Properties predicted by machine learning (not simulated directly).

Formula & Symmetry & Theory & Remark & Result \\
\hline
Li$_{2}$MgSnTe$_{4}$ & Pmn2$_{1}$, no. 31 & ML-r2SCAN+rVV10 & - & m$_{h}$* 0.91 m₀ \\
amorphous Ge15Sn15Se70 & - & ML-r2SCAN+rVV10 & a learned potential made the glass & elastic modulus 17.0 GPa \\
a-ZrO$_{2}$/crystalline ScZr interface & - & ML-r2SCAN meta-GGA & a learned potential made the glass & unrelaxed interfacial separation energy per unit area 4.78 J/m^2 \\
ZrAl$_{3}$(001) grown on hexagonal BN(0001) & - & ML-r2SCAN+rVV10 & this method failed a lab check & ideal work of separation 0.38 J/m^2 \\